## CdS(111)A (F-43m) on top of CdSnAs2(110) (I-42d)
ML-r2SCAN+rVV10 with HSE06 band edges results
valence offset (film less substrate): -1.24 eV

## orthorhombic Ti22Nb2O49 (Pmm2)
ML-r2SCAN+U results
shear modulus: 59 GPa